Machine-learning estimates, not calculations

YbHg(100)/diiron boride (001) interface | ML-predicted r2SCAN+rVV10 | work of separation W_sep: 3.51 J/m²
Nb2Se(001)/cadmium silicon arsenide (110) interface | ML-predicted r2SCAN+rVV10 (remark: this method failed a lab check: work of separation) | work of separation W_sep: 0.84 J/m²